A machine-learned model estimated all of the following values to approximate the stated functional; they are not calculations or measurements. Some random noise has been added.

As for the Au(111)/NiSi2(110) (fluorite structure) junction incorporating F at a dose of 3.7e14 cm^-2 (remark: not checked against measurements), the relaxed adhesion energy (work per area to split the interface, minimized over which surface keeps the impurity) with ML-r2SCAN meta-GGA comes out at 0.6 J m⁻².
Estimated relaxed separation energy per unit area for Rh(001) on ScPO4(100) (zircon structure) with H at a coverage of 0.81 ML trapped beneath the film (remark: not checked against measurements) (ML-r2SCAN meta-GGA): 0.3 J m⁻².
ML-r2SCAN meta-GGA | the interface between Sr(111) and Ta2C(01-11) (anti-CdI2 structure) containing 9.3e14 atoms/cm² of P (remark: not checked against measurements) | relaxed film-substrate work of separation | about 2.0 J m⁻²
The entry for Nb(110) on MgF2(101) (rutile structure) with Si at 10.5 atoms per nm² between them (remark: this method failed a lab check: a work of adhesion's change between two substrates) records the ML-r2SCAN+rVV10 relaxed work of separation (cost per unit area of detaching the film, with the impurity on the more favourable face) as about 0.52 J m⁻².
Result for PbO(001) (litharge structure) coated with Pt3Sn(111), with 1.1e15 atoms/cm² of S at the boundary (remark: not checked against measurements), ML-r2SCAN meta-GGA level, relaxed separation work: about 0.05 J m⁻².
Property: relaxed adhesion energy (work per area to split the interface, minimized over which surface keeps the impurity); system: a film of TiAl(101) on PtCoO2(01-12) (delafossite structure) with 4.3e14 atoms/cm² of S at the interface (remark: this method has passed no lab check, and failed one on pairs that react); ML-r2SCAN+rVV10 value: about 1.7 J m⁻².
System: Au(111) bonded to Ni2Si(210) (Co2Si structure) with O at 0.25 monolayer coverage in between (remark: this method has passed no lab check, and failed one on pairs that react); functional: ML-r2SCAN+rVV10; relaxed separation work: about 1.94 J m⁻².
[ML-r2SCAN meta-GGA] The film-substrate work of separation (including relaxation, with the impurity remaining on the surface where it is more stable) for Ta(110) deposited over C at a coverage of 1/3 ML on BaO-ended BaTiO3(001) (cubic perovskite structure) (remark: not checked against measurements) is 0.7 J m⁻².
The ML-r2SCAN meta-GGA data give the relaxed work of separation for a film of K(110) on Hf-ended HfB2(0001) (aluminium diboride structure) with F at 1.17 monolayer coverage at the interface (remark: not checked against measurements) as 0.43 J m⁻².
The predicted relaxed separation energy per unit area for a layer of Ni(111) on a substrate of TiO2(101) (rutile structure) with C at 6.7 atoms per nm² sandwiched between them (remark: this method failed a lab check: a work of adhesion's change between two substrates), using ML-r2SCAN+rVV10, is about 0.90 J m⁻².
ML-r2SCAN meta-GGA predicts the work of separation (relaxed separated slabs minus the joined interface, per unit area, with the impurity on its preferred side) for Sn(100)/AlF3(11-20) (rhombohedral trifluoride structure) with 2.9 atoms of H per square nanometre between film and substrate (remark: not checked against measurements) to be 0.2 J m⁻².
Evaluating the relaxed work of separation (impurity left on the energetically preferred surface) for the Cu(111)/Ti-ended Ti5Si3(10-11) (Mn5Si3 structure) junction incorporating P at an areal density of 4.9 nm^-2 (remark: this method has passed no lab check, and failed one on pairs that react) with ML-r2SCAN+rVV10 gives 2.1 J m⁻².
With exchange and correlation described by ML-r2SCAN+rVV10, the relaxed separation energy per unit area for the Au(111)-on-B-ended TiB2(0001) (aluminium diboride structure) interface carrying 14.4 atoms/nm² of O (remark: this method has passed no lab check, and failed one on pairs that react) is 0.2 J m⁻².
